Surrogate-model predictions

Zr₅Si₃(101̄0) on Na(100) was studied in estimated r2SCAN+rVV10, where its work of separation equals 1.22 J/m².

Within estimated r2SCAN+rVV10, Zr₂InN(0001) on SrMg₂N₂(101̄1) (remark: this method failed a lab check: work of separation) is found to have a work of separation of 1.12 J/m².

FeB(110) on LuRh₂(110) was studied in estimated r2SCAN+rVV10, where its work of separation equals 4.28 J/m².

P4/mmm CuAu(001) on Pm-3m VRh3(111) was studied in estimated r2SCAN+rVV10, where its work of separation equals 3.87 J/m².

Within estimated r2SCAN+rVV10, Al₅C₃N(0001) on ScAlN₂(100) [wurtzite (11-20)] is found to have a work of separation of 1.32 J/m².

Within estimated r2SCAN+rVV10, Cu₂ZnSiTe₄(103) on WSe₂(0001) is found to have a work of separation of 0.24 J/m².

CuAl(112̄) on NdAlO₃(101̄4) was studied in estimated r2SCAN+rVV10 (remark: this method failed a lab check: work of separation), where its work of separation equals 1.42 J/m².

Within estimated r2SCAN+rVV10, MnPd(001) on TaB₂(101̄2) is found to have a work of separation of 4.37 J/m².

Within estimated r2SCAN+rVV10, Fm-3m Co2MnSi(110) on P4mm BaTiO3(100) (remark: this method failed a lab check: work of separation) is found to have a work of separation of 1.44 J/m².

SiO₂(101) [P4₁2₁2] on Ba₃In₂O₆(001) was studied in estimated r2SCAN+rVV10, where its work of separation equals 1.97 J/m².

I-4 Zr3Te(100) on I4/mmm TaNi2(001) was studied in estimated r2SCAN+rVV10, where its work of separation equals 3.45 J/m².

Within estimated r2SCAN+rVV10, Ni₃Ge(111) on BaF₂(110) (remark: this method failed a lab check: work of separation) is found to have a work of separation of 0.45 J/m².